Estimated by a model fitted to DFT

crystal  method  remark  work of separation W_sep [J m⁻²]
Ccce AuSn4(010)/R-3m TlBiTe2(10-14) interface  ML-estimated r2SCAN+rVV10  this method failed a lab check: work of separation  0.58
P4/mmm Ba2Nb5O9(001)/Ibam SiSe2(010) interface  ML-estimated r2SCAN+rVV10  this method failed a lab check: work of separation  0.68
I4/mcm TlInTe2(110)/I-42d CuGaSe2(101) interface  ML-estimated r2SCAN+rVV10  -  0.42
P-3m1 SrZn2As2(10-11)/Fm-3m MgS(100) interface  ML-estimated r2SCAN+rVV10  -  0.39
I4/mcm Cr5B3(101)/Fm-3m Al(100) interface  ML-estimated r2SCAN+rVV10  -  4.1
Pm-3m SrMg(100)/Fm-3m KBr(100) interface  ML-estimated r2SCAN+rVV10  this method failed a lab check: work of separation  0.24
V(110) coating on Ta3N5(110)  ML-estimated r2SCAN+rVV10  this method failed its lab check  3.8
Fm-3m Co2FeAl(100) on P6/mmm LaGa2(10-11)  ML-estimated r2SCAN+rVV10  -  3.32
I-4 Cu2ZnSnS4(001) on Pnma NaMgF3(010)  ML-estimated r2SCAN+rVV10  -  0.7
P-3m1 MgBr2(0001) on R-3m RbHoO2(10-11)  ML-estimated r2SCAN+rVV10  -  0.2
Fm-3m LaSb(100)/C2 Ni5Ge3(100) interface  ML-estimated r2SCAN+rVV10  -  2.21
Im-3m W(110) on R-3m PtTe(0001)  ML-estimated r2SCAN+rVV10  -  2.13
Pc Ag2ZnSiS4(010) on I41/a CaMoO4(101)  ML-estimated r2SCAN+rVV10  -  0.59
Fm-3m Cu(110) on R-3m CuCrO2(1-102)  ML-estimated r2SCAN+rVV10  this method failed a lab check: work of separation  1.53
P6/mmm YB2(10-11) on R-3m SrZrN2(10-14)  ML-estimated r2SCAN+rVV10  this method failed a lab check: work of separation  1.12
C2/m Nb2Se(001) on Fm-3m Rb2SnCl6(100)  ML-estimated r2SCAN+rVV10  this method failed a lab check: work of separation  0.39
P-3m1 Ta2C(0001)/Fd-3m YRh2(111) interface  ML-estimated r2SCAN+rVV10  -  4.04
Pm-3m Cu3Au(110)/I4/m Zr5Te4(100) interface  ML-estimated r2SCAN+rVV10  -  1.29
P63/mmc Ti(10-10) on Pm-3m VIr3(110)  ML-estimated r2SCAN+rVV10  -  6.47
Pbam Pb3O4(110)/Fm-3m BaF2(110) interface  ML-estimated r2SCAN+rVV10  -  0.38
Pm-3m KZnF3(100)/F-43m CdS(100) interface  ML-estimated r2SCAN+rVV10  -  0.92
F-43m BeTe(110)/Ia-3 Lu2O3(110) interface  ML-estimated r2SCAN+rVV10  -  0.65
Fm-3m Co2FeSi(111)/Pm-3n W(111) interface  ML-estimated r2SCAN+rVV10  -  6.27
P42/mnm ZnSb2O6(100) on P4/nmm LaOCl(001)  ML-estimated r2SCAN+rVV10  -  0.33
Sr(001) coating on Ni2Si(210)  ML-estimated r2SCAN+rVV10  this method has passed no lab check, and failed one on pairs that react  1.87
Fd-3m YPt2(111)/Pm-3m ZrIr3(100) interface  ML-estimated r2SCAN+rVV10  -  4.7
P-4m2 CdZnTe2(001) [zincblende (100)]/I4/mmm Ba2ZrO4(001) interface  ML-estimated r2SCAN+rVV10  -  0.55
P-3m1 Co2AlSi2(0001) on Pm-3m YbIn(111)  ML-estimated r2SCAN+rVV10  -  2.48
I4/mcm Co2B(211)/Pm-3m YZn(100) interface  ML-estimated r2SCAN+rVV10  -  4
P63/mmc Cr2AlC(10-10)/Fm-3m ErSb(100) interface  ML-estimated r2SCAN+rVV10  -  1.33
P4/mcc NbTe4(110)/Im-3m Nb(110) interface  ML-estimated r2SCAN+rVV10  -  2.39
P63mc CuI(10-10)/Pnma BiF3(100) interface  ML-estimated r2SCAN+rVV10  -  0.37